All values below are estimates from a machine-learned model of what the named method would give, not calculations or measurements. Some random noise has been added.

The pairing energy for neutral defects (> 0 is attractive) that ML-predicted HSE06 assigns to a vacancy–Pt defect pair (v(Mg)–Pt(i)) in B1 magnesium oxide is 7.5 eV.
The ML-predicted HSE06 data give the binding energy (> 0 is attractive) for neutral defects for the Te-Zr pair (TeS–ZrW) in 2H-tungsten disulfide (P6$_3$/mmc, No. 194) as 0.52 eV.
ML-predicted HSE06 puts the binding energy for neutral defects (energy released on pairing) for As on O's site next to Ru on Al's site in theta-Al2O3 (C2/m) at 2.05 eV.
The ML-predicted HSE06 value of the pairing energy (positive = bound) for neutral pair from neutral constituents for the Nbᵢ-Zrᵢ associate in zircon (ZrSiO₄) is about 0.14 eV.
For a system consisting of the (V(Te) + Re(Cd)) complex in cubic cadmium(II) telluride, the ML-predicted HSE06 pairing energy (neutral pair from neutral constituents, energy cost of separating the pair) is 0.13 eV.
For an interstitial Au atom neighboring an interstitial H atom in B4 zinc oxide, the binding energy E_b (positive = bound) for neutral pair from neutral constituents at the ML-predicted HSE06 level of theory is 1.6 eV.
[ML-predicted HSE06] The association energy (neutral pair from neutral constituents, positive means attraction) for the C_{La}–F_{O} center in rhombohedral AlLaO3 (R-3c, no. 167) is 1.52 eV.
Property: binding energy (positive if they attract) (between neutral defects); system: a P vacancy complexed with the Ti interstitial (V_P–Tiᵢ) in zinc-blende indium(III) phosphide; ML-predicted HSE06 value: about 2.1 eV.
The ML-predicted HSE06 result for the binding energy (neutral pair from neutral constituents, positive = bound) of a defect pair of H incorporated on the N sublattice and Ni incorporated on the Al sublattice (H_N–Ni_Al) in aluminum nitride is 2.5 eV.
The value we adopt for the ML-predicted HSE06 binding energy of the complex for neutral pair from neutral constituents (positive = bound) of Hf substituting for Mo next to an Al interstitial defect in molybdenite (moly disulfide) (P63/mmc, No. 194) is about 1.3 eV.
Question: For the (Ag(Ga) + Zn(Ga)) complex in GaP, what is the binding energy (positive if they attract) (between neutral defects) in ML-predicted HSE06? Answer: about -0.01 eV.
If you need the pair binding energy (positive if bound) for neutral pair from neutral constituents for Ni on Sn's site next to S on O's site in rutile SnO2 (P42/mnm), ML-predicted HSE06 gives about 1.15 eV.
For reference, the ML-predicted HSE06 binding energy (energy released on pairing) for neutral pair from neutral constituents for a pair made of Ba substituting for Ge and S substituting for O in quartz-type germanium(IV) oxide is 2.34 eV.
The ML-predicted HSE06 data give the E$_{bind}$ (neutral pair from neutral constituents, isolated defects minus complex) for Ru on B's site next to Si on As's site in cubic BAs (F-43m) as 0.73 eV.
The ML-predicted HSE06 prediction for the pairing energy for neutral pair from neutral constituents (energy released on pairing) of the complex formed by a Sb atom occupying an O lattice site and a Pd interstitial in monoclinic gallium sesquioxide is 1.84 eV.
With exchange and correlation described by ML-predicted HSE06, the association energy (> 0 is attractive) for neutral pair from neutral constituents for a defect pair of a F-on-Se substitution and a W monovacancy (F_Se–V_W) in 2H-Se2W is 1.9 eV.
